According to ML-r2SCAN, melt-quenched amorphous La37.3Nb2O60.8 (remark: a learned potential made the glass) has a static relative permittivity of 26.8.

At the ML-r2SCAN level, amorphous P10Ge16Se74 (remark: a learned potential made the glass) shows a static relative permittivity of 8.5.

According to ML-r2SCAN, amorphous Zr60Ti35Ta5 oxide (remark: a learned potential made the glass) has a static relative permittivity of 25.4.

According to ML-r2SCAN, melt-quenched amorphous Al20.4Ge7.2Ta5.4Si2.9O64.2 (remark: a learned potential made the glass) has a static relative permittivity of 9.1.

According to ML-r2SCAN, melt-quenched amorphous Te15.5Sn11.7Ga7.3O65.5 (remark: a learned potential made the glass) has a static relative permittivity of 15.1.

According to ML-r2SCAN, melt-quenched amorphous (B0.56Al0.44)2O3 (remark: a learned potential made the glass) has a static relative permittivity of 5.46.

At the ML-r2SCAN level, melt-quenched amorphous Ca29.5B21.3O24.6N24.6 (remark: a learned potential made the glass) shows a static relative permittivity of 11.5.

According to ML-r2SCAN, melt-quenched amorphous antimony-phosphorus-selenium-sulfur (33 at.% Sb, 23 at.% P, 10 at.% Se and 34 at.% S) (remark: a learned potential made the glass) has a static relative permittivity of 21.8.

At the ML-r2SCAN level, melt-quenched amorphous Si24.3La10.9O64.9 (remark: a learned potential made the glass) shows a static relative permittivity of 9.5.

According to ML-r2SCAN, amorphous Ge21S41Te38 (remark: a learned potential made the glass) has a static relative permittivity of 12.8.

According to ML-r2SCAN, melt-quenched amorphous Zn22.3W9.1Ge6.4O62.3 (remark: a learned potential made the glass) has a static relative permittivity of 11.6.

According to ML-r2SCAN, melt-quenched amorphous Si26.9Ca10.8Al3.7O35.1N23.4 (remark: a learned potential made the glass) has a static relative permittivity of 8.9.

At the ML-r2SCAN level, melt-quenched amorphous Al21.2Ta8.8Hf5.3O64.6 (remark: a learned potential made the glass) shows a static relative permittivity of 12.5.

At the ML-r2SCAN level, melt-quenched amorphous Zr27.7Si8.8O44.4N19 (remark: a learned potential made the glass) shows a static relative permittivity of 21.5.

At the ML-r2SCAN level, melt-quenched amorphous In30.8Ge4.6Nb2.7O62 (remark: a learned potential made the glass) shows a static relative permittivity of 16.2.

At the ML-r2SCAN level, amorphous Al64Na21Si15 oxide (remark: a learned potential made the glass) shows a static relative permittivity of 7.18.

At the ML-r2SCAN level, melt-quenched amorphous (Si0.51Hf0.49)O2 (remark: a learned potential made the glass) shows a static relative permittivity of 8.9.

At the ML-r2SCAN level, melt-quenched amorphous germanium-tellurium-selenium (28 at.% Ge, 20 at.% Te and 52 at.% Se) (remark: a learned potential made the glass) shows a static relative permittivity of 11.7.

At the ML-r2SCAN level, melt-quenched amorphous Hf16.6Zr13.9Bi3.4O66.1 (remark: a learned potential made the glass) shows a static relative permittivity of 22.1.

At the ML-r2SCAN level, melt-quenched amorphous B14.7Ca13Si9.4Al3.7O59.3 (remark: a learned potential made the glass) shows a static relative permittivity of 7.22.

At the ML-r2SCAN level, melt-quenched amorphous Si0.706N0.294:H (15 at.% H, mass density 2.361 g cm⁻³) (remark: a learned potential made the glass) shows a static relative permittivity of 12.1.

According to ML-r2SCAN, amorphous silicon lanthanum oxynitride (Si0.73La0.27O0.658N0.805) (remark: a learned potential made the glass) has a static relative permittivity of 12.8.

At the ML-r2SCAN level, melt-quenched amorphous Hf32.7Lu4.8Sr2.4O30N30 (remark: a learned potential made the glass) shows a static relative permittivity of 22.9.

According to ML-r2SCAN, amorphous La56Lu44 oxide (remark: a learned potential made the glass) has a static relative permittivity of 21.2.

At the ML-r2SCAN level, melt-quenched amorphous Al14.9Zn12.4In8.7Sn5.4O58.6 (remark: a learned potential made the glass) shows a static relative permittivity of 12.3.

According to ML-r2SCAN, melt-quenched amorphous Hf36.3Sr3.2O30.3N30.3 (remark: a learned potential made the glass) has a static relative permittivity of 23.4.

According to ML-r2SCAN, melt-quenched amorphous In17.4Sn13Si5.8O63.8 (remark: a learned potential made the glass) has a static relative permittivity of 13.6.

According to ML-r2SCAN, amorphous Al62In33Zn5 oxide (remark: a learned potential made the glass) has a static relative permittivity of 11.1.

According to ML-r2SCAN, melt-quenched amorphous silicon-arsenic-antimony-selenium (7 at.% Si, 26 at.% As, 22 at.% Sb and 45 at.% Se) (remark: a learned potential made the glass) has a static relative permittivity of 16.1.

At the ML-r2SCAN level, amorphous Zn50S42Hf8 oxide (remark: a learned potential made the glass) shows a static relative permittivity of 8.7.

At the ML-r2SCAN level, melt-quenched amorphous germanium-antimony-selenium (21 at.% Ge, 12 at.% Sb and 67 at.% Se) (remark: a learned potential made the glass) shows a static relative permittivity of 11.1.

At the ML-r2SCAN level, melt-quenched amorphous In30.7Sn5.8Al2.3O61.2 (remark: a learned potential made the glass) shows a static relative permittivity of 15.7.